* La4NSc2Sr2W in P1: ML-r²SCAN+rVV10 energy of formation -0.21 eV per atom